Surrogate-model predictions

| formula | method | remark | work of separation (WoS) [J m-2] |
|---|---|---|---|
| monoclinic Ca$_{3}$WO$_{6}$(001)/orthorhombic Ba$_{3}$P$_{4}$(010) junction | ML-estimated r²SCAN+rVV10 | - | 0.72 |
| hexagonal Pr(0001)/cubic GaAs(110) junction | ML-estimated r²SCAN+rVV10 | this method failed a lab check: work of separation | 2.08 |